- CeLuSc23Te24MoSe27 in P1: ML-HSE estimated energy band gap 1.01 eV
- Ca2Al2O5 in Pbam: ML-HSE estimated energy band gap 5.07 eV